Estimates, from a fitted model

Each compound, then its ML-estimated transverse velocity [km s⁻¹]
Cs2.83Ag0.17SbS4: 1.4
V2CS: 4.5
YCo4N9Ge3: 3.8
In2Se1.39Te1.61: 1.5
Fe0.984Ru1.476Al0.29O4: 3.5
V2PbC: 2.6
B2Co: 4.9
Y6CoS2: 2.6
Cu2Ga0.08Ge0.92Se3: 2.0